Predictions of a model fitted to DFT for known or invented materials (not simulated directly).

We ran ML-HSE06+D3 on Th₃Cu₂S₇ in #1 and found that its predicted band gap is 2.28 eV.

When SnTi₃U₃La₆Ba₆Te₂₃ in #2 is calculated with ML-HSE06, the predicted band gap is 1.11 eV.

When In₂Cd₃AlP₃Se₃ in #2 is calculated with ML-HSE06, the predicted band gap is 1.70 eV.

When YPa2O6 in C2/m is calculated with ML-HSE06, the predicted band gap is 0.14 eV.